Estimates for ideal, clean interfaces

[ML-r2SCAN+rVV10] SrY2O4(001) deposited on KMgF3(110): interfacial work of separation = 1.15 J/m²
[ML-r2SCAN+rVV10] TaS2(0001) deposited on SrTiN2(001) (remark: this method failed a lab check: work of separation): interfacial work of separation = 1.09 J/m²